Output of a DFT surrogate.

ML-r2SCAN meta-GGA run on SrPd2AuAl in P4/nmm, #129 finished: rigidity modulus = 24.9 GPa
ML-r2SCAN+rVV10 with HSE06 band edges run on CaP4 in P21/c, interstitial P (remark: further charges may be stable) finished: acceptor ionization energy (0/-) = 0.53 eV
ML-r2SCAN+rVV10 with HSE06 band edges run on RaHfSe3 in Pnma, Nb on Hf's site, in the growth that favours it most (remark: further charges may be stable) finished: defect formation energy with EF halfway between the VBM and CBM = 0.59 eV
ML-r2SCAN+rVV10 with HSE06 band edges run on Pnma BeAl2O4(100) on I4/mmm Cs2HgO2(001) finished: hole barrier from the film into the substrate = -0.25 eV
ML-r2SCAN+rVV10 with HSE06 band edges run on monolayer SnS2/Os(0001) interface (remark: this method failed a lab check) finished: n-type Schottky barrier height = 0.76 eV
ML-r2SCAN with HSE06 band edges run on NbRh on a N-terminated diamond(110) substrate (remark: this method failed a lab check) finished: n-type Schottky barrier height = 2.60 eV
ML-r2SCAN meta-GGA run on Pt3Pb on a GaN(10-10) substrate finished: specific interfacial energy = 0.96 J/m2
ML-r2SCAN meta-GGA run on SmAgGe in P63/mmc, #194, (10-15) slab finished: surface energy γ = 1.15 J/m2
ML-HSE06 hybrid DFT run on Ca2PN3 in Cmc21, #36, (310) slab, from the bulk band edges finished: ionization potential (IP) = 3.70 eV
ML-r2SCAN meta-GGA run on Cd2Ga4SnSiSb8 in P-42m, (110) surface finished: surface energy γ = 0.52 J/m2
ML-r2SCAN+rVV10 run on monolayer BiOCl/Au(110) interface finished: unrelaxed work of separation W_sep = 0.44 J/m2
ML-r2SCAN+rVV10 run on ZrNb2W2O8F10 in P-3m1, #164 (remark: without LO-TO splitting) finished: highest optical phonon frequency at Γ = 1029 cm^-1